Crystal; Functional; Remark; Result
InAs/Al0.1875In0.8125As grown on GaSb(001); ML-HSE06 with spin–orbit coupling; this method failed a lab check; VBO (InAs − In0.8125Al0.1875As) 0.04 eV
Si/In0.0625Al0.3125Ga0.625P grown on GaAs(001); ML-HSE06 with spin–orbit coupling; this method failed a lab check; VBO (Si − In0.0625Al0.3125Ga0.625P) 0.34 eV